Estimates, from a fitted model

For each compound: ML-estimated fundamental gap [eV]; ML-estimated thermal conductivity [W/m·K]
ZnRb2Sb2 0.93 0.93
Xe0.98Cl0.02 8.88 2.07
Tm2CaSe4 2.38 2.01
SrSb6 0.38 5.6
K0.24Na0.76NbO3 3.41 2.25
LuHo3Se6 1.61 1.30
Mg0.1Fe0.9CuO2 1.42 5.5
GaK3As2 1.12 1.29
Ca0.005Bi1.995S3 1.28 0.89
TiSb0.15S2.85 0.88 1.84
W3RbF9 2.65 2.02
Li2MgGe 0.88 3.43
Be0.3Cd0.7GeAs2 0.98 3.56
FeLiRb2Cl6 2.28 1.11
Pb2RbCl5 4.35 0.472
YLiS2 3.60 3.29
cubic ZnS0.06Se0.94 [F-43m] 2.66 7.8
CuSb0.32Bi0.68S2 1.06 0.59
Sm4FeSb2S10 0.94 0.85
C4Te0.75Se0.25N4 3.20 3.32
FeYb2Te4 0.60 1.05
SnRb2I5Cl 1.49 0.404
Zn0.1Fe2.9O4 1.70 7.0
CuNb0.4Ga0.6S1.88Se0.12 2.00 1.86